{"compound": "Na2ZnPbGe4", "space_group": "Cc", "method": "ML-r²SCAN", "isotopically pure average lattice thermal conductivity at 300 K (r2SCAN, BTE) [W/(m K)]": 1.0}
{"compound": "Ni3Mg(OH)6F2", "space_group": "Pbca", "system": "temperature: 300 K", "method": "ML-r²SCAN", "lattice thermal conductivity κ_l in the absence of isotopic disorder [W/(m K)]": 6}